Surrogate-model predictions

orthorhombic PdGe(111) deposited on cubic MgAg(110) was studied in ML-estimated r2SCAN+rVV10, where its work of separation equals 2.19 J/m².

Al(111) on an ε-TaN-structured TaN(101̄1) substrate was studied in ML-estimated r2SCAN+rVV10 (remark: this method has passed no lab check, and failed one on pairs that react), where its work of separation equals 2.51 J/m².

Within ML-estimated r2SCAN+rVV10, body-centered cubic Mo(110) deposited on hexagonal Nb₂AlC(0001) is found to have a work of separation of 5.37 J/m².

Within ML-estimated r2SCAN+rVV10, TiSi₂(111) [Fddd] deposited on orthorhombic SrCaSi(100) (remark: this method failed a lab check: work of separation) is found to have a work of separation of 1.44 J/m².

Within ML-estimated r2SCAN+rVV10, rhombohedral Bi(011̄2) deposited on tetragonal TaP(001) is found to have a work of separation of 2.87 J/m².

Within ML-estimated r2SCAN+rVV10, Fm-3m SrO(100) on F-43m BAs(110) is found to have a work of separation of 0.48 J/m².

Within ML-estimated r2SCAN+rVV10, FeSi-type PdGa(110) deposited on hexagonal close-packed Os(0001) is found to have a work of separation of 3.79 J/m².

ReO3-type ScF₃(110) deposited on cubic Rb₂S(110) was studied in ML-estimated r2SCAN+rVV10, where its work of separation equals 1.09 J/m².

hexagonal ZrB₂(101̄1) deposited on monoclinic CuAl(112̄) was studied in ML-estimated r2SCAN+rVV10, where its work of separation equals 3.1 J/m².

Within ML-estimated r2SCAN+rVV10, cubic SnTe(110) deposited on tetragonal CuGaSe₂(110) is found to have a work of separation of 0.38 J/m².

Within ML-estimated r2SCAN+rVV10, cubic YB₆(110) deposited on face-centered cubic Au(110) is found to have a work of separation of 2.77 J/m².

hexagonal Ru(0001) deposited on fcc Cu(111) was studied in ML-estimated r2SCAN+rVV10, where its work of separation equals 3.92 J/m².